Machine-learning estimates, not calculations

With estimated HSE, we obtain for Zr on Hf's site next to interstitial Cr in monoclinic HfO2 (P21/c) (remark: shallow levels aren't counted) a (3+/4+) level relative to the valence band maximum of 1.11 eV. With ML-predicted r²SCAN, we obtain for interstitial bromine diffusion in zincblende cadmium telluride (-1 charge state) a migration barrier of 0.85 eV. Calculations on P on Si's site next to Te on C's site in 4H-SiC (P63mc) with ML-HSE yield a pair binding energy (positive if bound) for P(Si)^+ + Te(C)^0 + 2 e⁻ -> (P(Si)–Te(C))^- of 0.91 eV. With ML-HSE, we obtain for a sulfur substitutional on nitrogen adjacent to a gallium substitutional on nitrogen (S(N)–Ga(N)) in wurtzite aluminum nitride a pair binding energy (positive if bound) for E_F at midgap of 0.29 eV. With ML-HSE, we obtain for nitrogen at an interstitial site adjacent to a nitrogen substitutional on oxygen (N(i)–N(O)) in monoclinic gallium oxide a pair binding energy (positive if bound) for N(O)^- + N(i)^- -> (N(O)–N(i))^2- of -0.17 eV. With ML-estimated HSE, we obtain for a strontium substitutional on hafnium adjacent to a lithium substitutional on hafnium (Sr(Hf)–Li(Hf)) in ordered Hf0.5Zr0.5O2 (Pc) (ordered arrangement of the alloy atoms) a pair binding energy (positive if bound) for Li(Hf)^- + Sr(Hf)^0 -> (Li(Hf)–Sr(Hf))^- of 1.67 eV. Calculations on Ca on B's site next to O on N's site in BN (F-43m) with ML-predicted HSE yield a pair binding energy (positive if bound) for Ca(B)^0 + O(N)^+ -> (Ca(B)–O(N))^+ of 1.81 eV. Calculations on interstitial palladium diffusion in zincblende gallium arsenide (neutral) with ML-r²SCAN yield a migration barrier of 0.3 eV. With ML-predicted HSE, we obtain for magnesium on a lattice site adjacent to gallium on a lattice site (Mg(Si)–Ga(Si)) in c-silicon (remark: shallow levels aren't counted) a (0/+) level relative to the valence band maximum of 0.09 eV. With ML-predicted HSE, we obtain for an indium vacancy defect adjacent to a silicon substitutional on indium (Vac(In)–Si(In)) in InGaZnO4 (IGZO) (P2/m) (ordered arrangement of the alloy atoms) a pair binding energy (positive if bound) for Si(In)^+ + Vac(In)^0 -> (Si(In)–Vac(In))^+ of 0.83 eV. Calculations on a hafnium substitutional on molybdenum adjacent to a chlorine substitutional on sulfur (Hf(Mo)–Cl(S)) in 2H-molybdenum disulfide with estimated HSE yield a pair binding energy (positive if bound) for E_F at midgap of 1.37 eV. With ML-predicted HSE, we obtain for Ga on P's site next to N on P's site in zinc-blende InP (F-43m) a pair binding energy (positive if bound) for Ga(P)^- + N(P)^0 -> (Ga(P)–N(P))^- of 0.26 eV. With surrogate HSE, we obtain for fluorine at an interstitial site adjacent to a zinc substitutional on zirconium (F(i)–Zn(Zr)) in m-zirconia a pair binding energy (positive if bound) for Zn(Zr)^0 + F(i)^0 -> (Zn(Zr)–F(i))^0 of 1.35 eV. Calculations on B on Si's site next to Zn on Hf's site in HfSiO4 (I41/amd) with ML-predicted HSE yield a pair binding energy (positive if bound) for neutral defects of 1.11 eV. With ML-predicted HSE, we obtain for the oxygen self-interstitial adjacent to sodium at an interstitial site (O(i)–Na(i)) in sinoite (disilicon dinitride oxide) a pair binding energy (positive if bound) for Na(i)^+ + O(i)^0 -> (Na(i)–O(i))^+ of 0.4 eV. Calculations on a gallium substitutional on aluminum adjacent to a silver substitutional on aluminum (Ga(Al)–Ag(Al)) in sapphire (alumina) with ML-estimated HSE yield a pair binding energy (positive if bound) for Ag(Al)^0 + Ga(Al)^0 -> (Ag(Al)–Ga(Al))^0 of 0.12 eV. Calculations on hydrogen at an interstitial site adjacent to a strontium substitutional on gallium (H(i)–Sr(Ga)) in α-gallium nitride with ML-estimated HSE yield a pair binding energy (positive if bound) for Sr(Ga)^- + H(i)^+ -> (Sr(Ga)–H(i))^0 of 1.46 eV. Calculations on interstitial silicon diffusion in wurtzite zinc oxide (neutral) with estimated r²SCAN yield a migration barrier of 0.94 eV. Calculations on Te migration by the interstitial mechanism in TiO2 (P42/mnm) (rutile, charge +2) with estimated r²SCAN yield a migration barrier of 1.25 eV. Calculations on a zirconium substitutional on lanthanum adjacent to a silver substitutional on lanthanum (Zr(La)–Ag(La)) in A-lanthanum oxide with surrogate HSE yield a pair binding energy (positive if bound) for Ag(La)^2- + Zr(La)^- -> (Ag(La)–Zr(La))^3- of 0.2 eV. With surrogate HSE, we obtain for Sc on Sn's site next to a vacancy of Sn in rutile SnO2 (P42/mnm) a pair binding energy (positive if bound) for neutral defects of 1.62 eV. Calculations on Sr migration by the interstitial mechanism in GaSb (F-43m) (zinc-blende, charge +2) with estimated HSE yield a migration barrier of 1.37 eV. With ML-HSE, we obtain for a zirconium substitutional on scandium adjacent to a titanium substitutional on scandium (Zr(Sc)–Ti(Sc)) in cubic scandium oxide (Ia-3) (remark: shallow levels aren't counted) an acceptor ionization energy (-/0) of 5.38 eV. With surrogate HSE, we obtain for Nb migration by the interstitial mechanism in ZrSiO4 (I41/amd) (zircon-type, charge +3) a migration barrier of 0.59 eV.